Surrogate-model predictions for materials that may not exist (not first-principles results).

With ML-r2SCAN+U, we obtain for RaNi3O4 (Pm-3n) a cv at 298 K of 0.342 J/(g K).